Surrogate-model predictions

ML-estimated r²SCAN run on Co (space group P6₃/mmc, hexagonal), vacancy-assisted diffusion of substitutional Cr on Co sites, hcp finished: migration barrier = 0.77 eV
estimated HSE06 run on rutile GeO₂, S substituting for O adjacent to In substituting for Ge (remark: shallow levels aren't counted) finished: acceptor level (0/-1) above Ev = 1.42 eV
ML-predicted HSE06 run on wurtzite BeO (space group P6₃mc, hexagonal), H at an interstitial site adjacent to C at an interstitial site finished: pairing energy (positive if bound) for Fermi energy at mid-gap = 2.06 eV
estimated HSE06 run on monoclinic HfO₂, N substituting for O adjacent to As substituting for O finished: pairing energy (positive if bound) for neutral pair from neutral constituents = 2.22 eV
estimated HSE06 run on monoclinic ZrO2 (space group P21/c), Ba on Zr's site next to interstitial Mn (remark: shallow levels aren't counted) finished: transition level (+4/+3) above Ev = 0.57 eV
ML-HSE06 run on Si, vanadium at an interstitial site adjacent to an Al substitutional (remark: shallow levels aren't counted) finished: double donor level (+2/+1) above Ev = 0.02 eV
ML-predicted HSE06 run on hexagonal BN, Cl substituting for N adjacent to Al substituting for B (remark: shallow levels aren't counted) finished: donor level (+1/0) above Ev = 3.54 eV
ML-HSE06 run on SiC (space group P6₃mc, hexagonal), vacancy-assisted diffusion of substitutional Fe on Si sites, 4H, q = +1 finished: migration barrier = 5.35 eV
surrogate HSE06 run on ordered Hf₀.₅Zr₀.₅O₂ (space group Pc, monoclinic), interstitial O adjacent to a Zr vacancy, ordered alloy finished: pairing energy (positive if bound) for neutral pair from neutral constituents = 2.2 eV
ML-estimated HSE06 run on rhombohedral AlLaO₃, W substituting for La adjacent to P substituting for La (remark: shallow levels aren't counted) finished: triple acceptor level (-2/-3) below Ec = 0.59 eV
ML-predicted HSE06 run on AlN (aluminum nitride), vacancy-assisted diffusion of substitutional Fe on Al sites, q = -1 finished: migration barrier = 2.82 eV
estimated HSE06 run on CdTe (cadmium telluride), H at an interstitial site adjacent to Ca substituting for Cd finished: pairing energy (positive if bound) for neutral pair from neutral constituents = 0.21 eV